These calculated values have been blurred a little, so none is exact

[approximate HSE06] Hf0.5Zr0.5O2 in hafnia's polar orthorhombic form, with Hf and Zr in alternate (001) planes, Ti_Hf-Y_Zr complex: fixed-charge binding energy (q = -1) = 0.52 eV
[approximate HSE06] quartz-type GeO2, Al at a site normally held by Ge in the first coordination shell of the N-on-O substitution: defect-pair binding energy for Al_Ge(-1) + N_O(0) → Al_Ge–N_O(-1) = 0.23 eV
[approximate HSE06] hexagonal GaN, C on N's site next to Sc on Ga's site: complex binding energy with E_F at mid-gap = -0.22 eV
[approximate HSE06] β-Ga2O3, complex of Al in place of one Ga atom and a S atom occupying an O site: neutral binding energy = -0.37 eV
[approximate HSE06] romarchite (SnO), K on Sn's site next to Na on Sn's site: fixed-charge binding energy for K_Sn(-1) + Na_Sn(-1) → K_Sn–Na_Sn(-2) = -0.31 eV
[approximate HSE06] InGaZnO4 (P2/m), Al on Ga's site next to a vacancy of O, an ordered alloy: energy gain upon Al_Ga(0) + v_O(+2) → Al_Ga–v_O(+2) = 0 eV
[approximate HSE06] monoclinic HfO2, first-neighbour pair formed by the O vacancy and substitutional W on the Hf site: binding energy of the pair in charge state -1 = 1.44 eV
[approximate HSE06] 4H-SiC, Si substituting for C immediately neighbouring a single Ga atom replacing Si (remark: Ga_Si–Si_C can rearrange into a lower defect): binding energy for all-neutral constituents = 1.04 eV